Please note that all values here are machine-learned estimates of the indicated method's results, not actual calculations or measurements. Some random noise has been added.

Within the ML-predicted DFT-HSE06 approximation, the pair binding energy (energy released on pairing) for neutral defects for the (F_O + C_i) complex in cuprite (Cu2O) takes the value 2.82 eV.
What does ML-predicted DFT-r2SCAN give for the minimum segregation energy (interface minus semiconductor interior, at the most favourable site) of the a-Al2Mg2O5/Si(100) heterointerface hosting a single Pt interstitial (remark: an idealized interface; a learned potential made the glass)? -1.48 eV.
What does ML-predicted DFT-r2SCAN give for the segregation energy (negative when the best interface site is more stable than a site inside the semiconductor) of an interface between CaPb3 (relaxed from COD 5910096) and Si(100) containing Zn occupying one Si site (remark: an idealized interface)? -1.8 eV.
Turning to a chlorine–chlorine defect pair (Cl_C–Cl_C) in zinc-blende CSi, the ML-predicted DFT-HSE06 binding energy (positive if they attract) (between neutral defects) amounts to 0.3 eV.
Turning to the La_Hf–S_i complex in o-hafnium(IV) oxide (Pca2_1), the ML-predicted DFT-HSE06 binding energy (positive if they attract) (between neutral defects) amounts to about 1.6 eV.
Applied to La(001) on B-terminated TiB2(0001) with B at 6.3 atoms per nm² where the two meet (remark: not checked against measurements), ML-predicted DFT-r2SCAN gives the relaxed separation energy per unit area as about 3.27 J/m2.
We consider the a-HfO1.22N0.52/SiGe(100) heterointerface hosting the Be-on-Si substitution (remark: an idealized interface; a learned potential made the glass), for which the ML-predicted DFT-r2SCAN best-site segregation energy (interface minus semiconductor interior) is -0.8 eV.
Within the ML-predicted DFT-HSE06 approximation, the binding energy E_b (neutral defects, positive = bound) for the (Ni_i–Pt_i) defect complex in C-type yttrium oxide takes the value about 1.7 eV.
Here the binding energy of the complex for neutral pair from neutral constituents (positive means attraction) for the C–P complex (C_Si–P_Ge) in zinc-blende SiGe (ordered arrangement of the alloy atoms) is given by ML-predicted DFT-HSE06 as 0.4 eV.
Result for Ti(0001) on ScN(001) with N at 4.0 atoms per nm² between them (remark: this method failed its lab check), ML-predicted r2SCAN+rVV10 level, relaxed separation work: 2.7 J/m2.
The relaxed interfacial work of separation that ML-predicted r2SCAN+rVV10 assigns to the Ru(0001)/YVO4(100) boundary decorated with an amount of O equivalent to 1/2 ML (remark: this method failed a lab check: a work of adhesion's change between two substrates) is about 0.6 J/m2.
Estimated total binding energy (fully separated minus clustered, neutral charge states throughout) for the vacancy-centred Sn3V cluster in diamond-cubic Ge (Fd-3m) (ML-predicted DFT-HSE06): 1.8 eV.
For a system consisting of a boron interstitial defect paired with a copper interstitial defect in rhombohedral AlLaO3, the ML-predicted DFT-HSE06 E_b (energy released on pairing) for neutral defects is about 0.78 eV.
At the ML-predicted DFT-r2SCAN level, the segregation energy (negative when the best interface site is more stable than a site inside the semiconductor) for a single Sc interstitial sitting between the GdSi2 (ThSi2 type) film and the Si(110) surface (remark: an idealized interface) is -2.5 eV.
The entry for the Pt(001)/Pd2Si(11-21) boundary decorated with a sheet density of 1.9e14 C atoms per cm² (remark: not checked against measurements) records the ML-predicted DFT-r2SCAN work of adhesion (energy per area to part the interface into relaxed surfaces, leaving the impurity where the energy is lower) as about 2.8 J/m2.
ML-predicted DFT-r2SCAN predicts the dopant segregation energy (positive if the dopant prefers the semiconductor interior to every interface site) for a single Pt interstitial at the junction of LaGe and Si(111) (remark: an idealized interface) to be -2.2 eV.
For reference, the ML-predicted DFT-r2SCAN impurity-modified work of separation for the Pb(001)/Ti2N(111) interface after the addition of 13.5 atoms of Mg per square nanometre (remark: not checked against measurements) is 1.07 J/m2.
At the ML-predicted DFT-r2SCAN level, the segregation energy (minimum dopant energy over interface sites minus its energy within the semiconductor) for the Ga-on-Si substitution at the plane of contact between HfRh and Si(111) (remark: an idealized interface) is -0.7 eV.
